Estimated by a model fitted to DFT

- TiRe(110) (Pm-3m) on a CoSi(111) (P213) substrate: ML-r2SCAN+rVV10 work of separation 4.9 J m⁻²
- PtSi(100) (Pnma) on an In(101) (I4/mmm) substrate: ML-r2SCAN+rVV10 work of separation 1.91 J m⁻²
- Sn(100) (I41/amd) on an Ag(100) (Fm-3m) substrate: ML-r2SCAN+rVV10 work of separation 1.62 J m⁻²
- Th3P4(110) (I-43d) on a MgSc2S4(110) (Fd-3m) substrate: ML-r2SCAN+rVV10 work of separation 1.36 J m⁻²
- HoTl(110) (Pm-3m) on a Hf5Te4(110) (I4/m) substrate: ML-r2SCAN+rVV10 work of separation 1.4 J m⁻²
- MoP(10-11) (P-6m2) on a ZrSi(111) (Cmcm) substrate: ML-r2SCAN+rVV10 work of separation 3.4 J m⁻²
- GdNbO4(010) (C2/c) on an YNbO4(010) (C2/c) substrate: ML-r2SCAN+rVV10 work of separation 1.95 J m⁻²
- TaP(101) (I41md) on a ZrRu(100) (Pm-3m) substrate: ML-r2SCAN+rVV10 work of separation 4.52 J m⁻²
- In(101) (I4/mmm) on a Si(111) (Fd-3m) substrate: ML-r2SCAN+rVV10 (remark: this method failed a lab check: work of separation) work of separation 1.69 J m⁻²
- Mo3Si(110) (Pm-3n) on a BeF2(10-10) (P3121) substrate: ML-r2SCAN+rVV10 (remark: this method failed a lab check: work of separation) work of separation 0.96 J m⁻²
- Pnma Ni2Si(101) on C2/c Cu6Sn5(001): ML-r2SCAN+rVV10 work of separation 2.61 J m⁻²
- P42/mnm RuO2(110) on Pm-3m LuMg(111): ML-r2SCAN+rVV10 work of separation 5.26 J m⁻²
- Li(100) (Im-3m) on a Gd3GaO6(110) (Cmc21) substrate: ML-r2SCAN+rVV10 (remark: this method failed a lab check: work of separation) work of separation 1.24 J m⁻²
- W(111) (Im-3m) on a Gd3BiO3(20-1) (C2/m) substrate: ML-r2SCAN+rVV10 (remark: this method failed a lab check: work of separation) work of separation 3.11 J m⁻²
- Pm-3m HoTl(100) on P63/mmc MoTe2(0001): ML-r2SCAN+rVV10 (remark: this method failed a lab check: work of separation) work of separation 1.39 J m⁻²
- TiGe2(010) (Fddd) on a CeO2(111) (Fm-3m) substrate: ML-r2SCAN+rVV10 (remark: this method failed a lab check: work of separation) work of separation 1.45 J m⁻²